A fitted model's guesses for possibly hypothetical materials (not calculations):

We ran ML-HSE on Ni₃Rb₂S₄ (space group Fmmm, orthorhombic) and found that its ε_inf is 5.17.
When In₀.₅Ga₀.₅As₀.₉₃₇₅Sb₀.₀₆₂₅/In₀.₉₃₇₅Al₀.₀₆₂₅As₀.₅P₀.₅, (110) orientation, at the in-plane lattice constant of InP is calculated with ML-HSE06 + SOC (remark: this method failed a lab check), the valence-band edge of In₀.₅Ga₀.₅As₀.₉₃₇₅Sb₀.₀₆₂₅ above that of In₀.₉₃₇₅Al₀.₀₆₂₅As₀.₅P₀.₅ is 0.25 eV.
When the (101̄1) face of CaIn₆Mg (space group P6̄m2, hexagonal) is calculated with ML-r²SCAN, the surface formation energy is 0.50 J/m2.
We ran ML-r²SCAN on BaCa (space group P4/nmm) and found that its E_form is 0.02 eV/atom.
We ran ML-r²SCAN with HSE06's shift on Se₀.₅₈Te₀.₃₁Ge₀.₁₁ glass (remark: a learned potential made the glass; this method failed a lab check) and found that its predicted Tauc gap is 1.02 eV.
We ran ML-HSE on Ca₂O₈W₃ (space group P6₃mc, hexagonal) and found that its ε_inf is 4.56.
We ran ML-r²SCAN with HSE06's shift on Si₀.₅₃Al₀.₃₄B₀.₁₃O₁.₇₇ glass (remark: a learned potential made the glass; this method failed a lab check) and found that its predicted Tauc gap is 6.71 eV.
We ran ML-r²SCAN on TaY (space group Cmcm, orthorhombic) and found that its G-modulus is 35.5 GPa.